Machine-learning estimates, not calculations

Q: What does ML-estimated HSE06 give for migration of interstitial Au in Ge (space group Fd-3m) (diamond-cubic, charge +1)?
A: The migration barrier is 0.17 eV.

Task: estimate the estimated HSE06 result for a complex of carbon at a gallium site and antimony at a gallium site in wurtzite GaN (remark: shallow levels aren't counted).
Answer: energy of the +2/+1 transition below the conduction band bottom 0.63 eV

Q: What does estimated HSE06 give for the Si vacancy and interstitial Li side by side in 3C-SiC?
A: The energy lowering upon pairing, v_Si(0) + Li_i(+1) → v_Si–Li_i(+1) is 1 eV.

Q: What does ML-estimated HSE06 give for P on In's site next to interstitial Fe in zinc-blende InP?
A: The binding energy (positive if they attract) (P_In(+1) + Fe_i(0) → P_In–Fe_i(+1)) is 0.79 eV.

Task: estimate the ML-estimated HSE06 result for Cr_i [+4] in GeO2 (space group P3121) (α-quartz).
Answer: migration barrier 1.03 eV

Q: What does ML-predicted r2SCAN give for Si on interstitial sites [+2] in WSe2 (bulk 2H)?
A: The diffusion barrier is 1.33 eV.

Q: What does ML-estimated HSE06 give for Cu in place of one Mg atom beside C replacing an O atom in rock-salt MgO?
A: The binding energy (positive if they attract) (C_O(-1) + Cu_Mg(-1) → C_O–Cu_Mg(-2)) is 0.55 eV.

Q: What does ML-predicted HSE06 give for the F-on-O substitution in the first coordination shell of a single Cl atom replacing N in sinoite (Si2N2O)?
A: The charge-conserving binding energy for Cl_N(-2) + F_O(-1) → Cl_N–F_O(-3) is -0.34 eV.

Task: estimate the ML-predicted r2SCAN result for diffusing Pt interstitials in charge state +4 in LiTaO3 (space group R3c) (rhombohedral).
Answer: migration barrier 3.27 eV

Task: estimate the ML-predicted HSE06 result for a nearest-neighbor pair of a Na atom at an interstitial site and the Hf vacancy in monoclinic HfO2 (space group P21/c) (remark: shallow levels aren't counted).
Answer: transition level above valence band (0/-1) 1.54 eV

Task: estimate the ML-r2SCAN result for vacancy-mediated Te_O (V_O partner) carrying total charge +2 in monoclinic ZrO2.
Answer: kinetic barrier to long-range diffusion 2.69 eV

Task: estimate the ML-estimated HSE06 result for the P_C-Na_i complex in C (space group Fd-3m).
Answer: binding energy (positive if they attract) (Fermi level at the conduction band's bottom) 1.75 eV